Crystal & Symmetry & System & Theory & Remark & Result \\
\hline
Zn4V2O9 & P21 & Mn on V's site & ML-hybrid DFT (HSE06) & further charges may be stable & E(0/−) - E$_{VBM}$ 2.02 eV \\
Pt(111) on PbWO4(001) (scheelite structure) & - & - & ML-r²SCAN+rVV10 with HSE06 band edges & - & φ$_{Bn}$ 2.17 eV \\
yttrium scandate (YScO$_{3}$) & Ibca, #73 & F replacing O (F$_{O}$) & ML-hybrid DFT (HSE06) & further charges may be stable & E(0/−) - E$_{VBM}$ 5.29 eV \\
PtS(110) (P4$_{2}$/mmc)/CaGeN$_{2}$(110) (I$\bar{4}$2d), fit 2 & - & - & ML-r²SCAN+rVV10 with HSE06 band edges & - & valence band offset E$_{v}$(PtS) − E$_{v}$(CaGeN$_{2}$) 0.79 eV \\
Zr$_{3}$Pd$_{2}$Zn$_{4}$ & Cccm, #66 & neutral Pd vacancy (V$_{Pd}$), μ_Pd at the Pd-rich limit & ML-DFT (r2SCAN) & - & defect formation enthalpy ΔH$_{f}$ 2.36 eV \\
Sc3In on amorphous HfO2 & - & - & ML-DFT (r2SCAN) & a learned potential made the glass; this method failed a lab check & effective work function 3.35 eV \\
amorphous S88Ga12 oxide & - & - & ML-DFT (r2SCAN) & a learned potential made the glass & static k value 5.89 \\
ZrSi on AlGaN2(0001) & - & - & ML-DFT (r2SCAN) & - & interface energy per unit area 0.87 J m⁻² \\
ThOs$_{2}$P$_{2}$ & P4/nmm, #129 & - & ML-r²SCAN+rVV10 & - & shear modulus 104 GPa \\
Al$_{4}$SiS$_{8}$ & Pc, #7 & (010) surface, from the bulk band edges & ML-hybrid DFT (HSE06) & - & ionization potential 6.99 eV \\
MoCoTeO$_{6}$ homobilayer & - & - & ML-r²SCAN+rVV10 & this method failed a lab check & ideal work of separation 0.543 J m⁻² \\
Zn$_{2}$HfO$_{4}$ & P4$_{3}$22, #95 & - & ML-r²SCANh & - & static dielectric constant κ 14.9 \\
Si0.0625Ge0.9375/Si0.65625Ge0.28125Sn0.0625 on Si(001) & - & - & ML-HSE06+SOC & this method failed a lab check & valence band offset E$_{v}$(Si$_{0.0625}$Ge$_{0.9375}$) − E$_{v}$(Si$_{0.65625}$Ge$_{0.28125}$Sn$_{0.0625}$) 0.47 eV \\
Hg0.625Mg0.375Te/InSb on CdTe(001) & - & - & ML-HSE06+SOC & this method failed a lab check & valence band offset E$_{v}$(Hg$_{0.625}$Mg$_{0.375}$Te) − E$_{v}$(InSb) -0.53 eV \\
Mg$_{2}$SnGeAs$_{4}$ & I$\bar{4}$2m, #121 & evaluated at temperature T = 300 K & ML-DFT (r2SCAN) & - & isotopically pure lattice thermal conductivity 13.9 W/m·K \\
junction between Zn$_{0.0625}$Mg$_{0.9375}$S and Zn$_{0.375}$Cd$_{0.625}$S grown on GaAs(001) & - & - & ML-HSE06+SOC & this method failed a lab check & conduction band offset E$_{c}$(Zn$_{0.375}$Cd$_{0.625}$S) − E$_{c}$(Zn$_{0.0625}$Mg$_{0.9375}$S) -1.08 eV \\